# Predictions of a model fitted to DFT for possibly hypothetical materials (not simulated directly)

monoclinic As2Te3(001) on top of orthorhombic RuSb2(010) by ML-r2SCAN+rVV10 with HSE06 band edges -> valence-band edge of the film above that of the substrate 0.3 eV
cubic NaBr(100) on top of cubic Si(100), lattice match 2 by ML-r2SCAN+rVV10 with HSE06 band edges -> valence-band edge of the film above that of the substrate -3.0 eV
R-3m NaHF2(01-12) on P-3m1 HfS2(0001), fit 2 by ML-r2SCAN+rVV10 with HSE06 band edges -> valence-band edge of the film above that of the substrate -3.0 eV
tetragonal BaO2(001) on top of hexagonal GaS(0001) by ML-r2SCAN+rVV10 with HSE06 band edges -> valence-band edge of the film above that of the substrate 0.4 eV
P63/m Si3N4(11-20) on P212121 BaSiO3(001) by ML-r2SCAN+rVV10 with HSE06 band edges -> valence-band edge of the film above that of the substrate 1.8 eV
tetragonal ZrO2(001) on top of spinel MgSc2S4(100) by ML-r2SCAN+rVV10 with HSE06 band edges -> valence-band edge of the film above that of the substrate -2.1 eV
cubic HfPdSn(110) on top of trigonal GeO2(10-10) by ML-r2SCAN+rVV10 with HSE06 band edges -> valence-band edge of the film above that of the substrate 4.1 eV
tetragonal BaO2(001) on top of rhombohedral RbHoSe2(11-20) by ML-r2SCAN+rVV10 with HSE06 band edges (remark: 4f levels left out) -> valence-band edge of the film above that of the substrate -1.3 eV
monoclinic SrGa4O7(110) on top of cubic GaP(111)B, lattice match 2 by ML-r2SCAN+rVV10 with HSE06 band edges -> valence-band edge of the film above that of the substrate -2.6 eV
hexagonal Nd2O3(0001) on top of orthorhombic TlAgTe(001) by ML-r2SCAN+rVV10 with HSE06 band edges (remark: 4f levels left out) -> valence-band edge of the film above that of the substrate -2.2 eV
rhombohedral GaBO3(10-14) on top of orthorhombic YBO3(100) by ML-r2SCAN+rVV10 with HSE06 band edges -> valence-band edge of the film above that of the substrate -0.6 eV
cubic MnSe(100) on top of tetragonal HfO2(001), lattice match 2 by ML-r2SCAN+rVV10 with HSE06 band edges -> valence-band edge of the film above that of the substrate 4.0 eV